A fitted model's guesses for possibly hypothetical materials (not simulated directly):

Calculations on a film of rhombohedral PrAlO3(01-12) on wurtz-stannite Cu2HgSiSe4(110) with ML-r²SCAN+rVV10 yield an interface dipole of -1.72 eV.